A fitted model's guesses for known or invented materials (not simulated directly)

When Pb₅V₃O₁₂Cl (space group #176) is calculated with an ML model of an optimally tuned hybrid with spin-orbit coupling, the predicted E_gap is 4.26 eV.
We ran an ML model of an optimally tuned hybrid on Fe₂MoO₆ (space group #36) and found that its predicted E_gap is 3.58 eV.
When Cs₄MgCd₅Te₂S₆ (space group #5) is calculated with ML-hybrid DFT (HSE06), the predicted E_gap is 2.79 eV.
We ran ML-hybrid DFT (HSE06) on Ta12MoO33 (space group P1) and found that its predicted E_gap is 3.75 eV.
We ran ML-DD-RSH-CAM with spin-orbit coupling on Be₂₀Si₂₀AsN₃₉ (space group #1) and found that its predicted E_gap is 5.18 eV.
We ran ML-hybrid DFT (HSE06) on Sm₃GdTl₄Au₄ (space group #11) (remark: 4f levels left out) and found that its predicted E_gap is 0.00 eV.
We ran ML-hybrid DFT (HSE06) on MgCd₃(CO₃)₄ (space group #148) and found that its predicted E_gap is 5.14 eV.
When W₂O₃(BO₃)₂ (space group #155) is calculated with ML-hybrid DFT (HSE06), the predicted E_gap is 3.33 eV.
When BaBiO₂At (space group #63) is calculated with ML-HSE06+D3, the predicted E_gap is 3.47 eV.
We ran ML-DD-RSH-CAM with spin-orbit coupling on Zn₃SiO₅ (space group #215) and found that its predicted E_gap is 5.83 eV.
When C₇H₅N₅ (space group #75) is calculated with ML-hybrid DFT (HSE06), the predicted E_gap is 4.81 eV.
When Ti₃TaO₈ (space group #65) is calculated with ML-hybrid DFT (HSE06), the predicted E_gap is 0.17 eV.
We ran an ML model of an optimally tuned hybrid with spin-orbit coupling on Pb3Br5Cl (space group C2/m) and found that its predicted E_gap is 3.80 eV.
When Ga₂ZrSe₅ (space group #62) is calculated with ML-DD-r²SCANH with spin-orbit coupling, the predicted E_gap is 1.78 eV.
We ran an ML model of an optimally tuned hybrid with spin-orbit coupling on BaSmCuS3 (space group Cmcm) (remark: 4f levels left out) and found that its predicted E_gap is 2.47 eV.
When BrClF₁₀ (space group #36) is calculated with ML-hybrid DFT (HSE06), the predicted E_gap is 4.77 eV.